ML estimates (not first-principles results):

ML-r²SCAN+rVV10 predicts that the (001) surface of Bi3SeS3 (P21/m) has a surface energy of 0.26 J/m2.

ML-r²SCAN gives the YPd₄AgHg(081) surface (Cmmm) a surface energy of 1.21 J/m2.

ML-r²SCAN gives the Sr₂Sc₅O₉(001) surface (C2/m) a surface energy of 1.17 J/m2.

ML-GGA-PBEsol gives the DyZn₄AgPt₅(10-12) surface (P-3m1) a surface energy of 1.43 J/m2.